Estimates, from a fitted model

# ML-estimated highest phonon frequency [cm⁻¹]; ML-estimated bulk modulus B [GPa]; ML-estimated melting point [K]; ML-estimated volume per atom [Å³ per atom]
Zn₂H₃BrO₃: 3095 31.7 820 13.28
BeAl₁.₉₉₁₇Cr₀.₀₀₆₇Fe₀.₀₀₀₆Ga₀.₀₀₁O₄: 898 245 2200 8.13
K6YZn3Br3Cl12: 324 17.5 780 28.6
Lu₂Co₃O₇: 699 195 2100 10.60
Gd₅O₄(SeO₃)₂Cl₃: 755 81 1700 16.41
La0.9Pb0.79Fe0.21Ti0.1O3: 661 118 1600 14.78
SrSnCl₄: 240 29.3 690 27.4
Ca2MoO5 (C2/c): 878 72 1600 14.19
In₀.₁₈TeSn₀.₄Al₀.₀₂Pb₀.₄: 60.2 37.3 990 32.4
K₂NaCr(CN)₆ (P2₁/c): 2113 19.3 660 18.16
CsO₃ (cesium ozonide): 1188 15.9 570 21.4
Ni₂.₆₆Mn₁.₃₄N: 572 159 1400 10.85
GeNCl: 879 32.5 880 19.30
Ca₀.₉₂Nd₀.₀₈B₆: 1305 164 2600 10.26
K₂Ru₂Pt: 398 37.2 1100 26.9
Ta₂GeS₇: 474 29.0 1200 22.6
stannite Cu₂MgSe₄Sn: 295 57 1100 23.8
KCrBr3: 257 16.1 860 29.4
NdNiAsO: 436 101 1700 16.59
Se₀.₂₅Te₀.₇₅ (R-3): 179 20.1 660 31.3
KLi₃Co₆: 439 48.3 940 16.31
Na₆Mo₄O₁₅: 906 44.8 1000 14.01
Fe₂TeS₆: 441 49.6 990 19.28
TiBrSn: 254 39.8 1100 23.5